formula & space group & functional & remark & highest zone-center phonon [cm-1] \\
\hline
NaLi₄NbO₅ (sodium lithium niobium oxide) & P-1, #2 & ML-r²SCAN & without LO-TO splitting & 791 \\
Sr₈PdN₄ (strontium palladium nitride) & P2/m, #10 & ML-r²SCAN & without LO-TO splitting & 425 \\
K2PtC2 & P-3m1 & ML-r²SCAN & without LO-TO splitting & 1868 \\
CdTiUO6 & P312 & ML-r²SCAN & without LO-TO splitting & 729 \\
CuNpLa₃Li₃S₉ & P3m1, #156 & ML-r2SCAN+rVV10 & without LO-TO splitting & 393 \\
VK₃O₃S & P2₁/m, #11 & ML-r²SCAN & without LO-TO splitting & 900 \\
Cd₅Se₄S & I-4, #82 & ML-r²SCAN & without LO-TO splitting & 253 \\
Ba3SrSi2O8 & P21 & ML-r2SCAN0 & without LO-TO splitting & 994 \\
Al3W & P4/mmm & ML-r²SCAN & without LO-TO splitting & 385 \\
GaThGeO₅ & P-3m1, #164 & ML-r²SCAN & without LO-TO splitting & 808 \\
ScAl2AsTe3 & P3m1 & ML-r2SCANh & without LO-TO splitting & 403 \\
AcSrO₂I & Pnma, #62 & ML-HSE06+D3 & without LO-TO splitting & 516 \\
ZrTe & P-3m1 & ML-r2SCAN+rVV10 & without LO-TO splitting & 201 \\
Ag₃VS₄ (silver vanadium sulfide) & Pmn2₁, #31 & ML-r²SCAN & without LO-TO splitting & 440 \\
Bi₄ZnSeO₆ & Cm, #8 & ML-r2SCAN+rVV10 & without LO-TO splitting & 587 \\
Ag₄SnPd₂F₁₈ (silver tin palladium fluoride) & P-1, #2 & ML-r2SCAN+rVV10 & without LO-TO splitting & 615 \\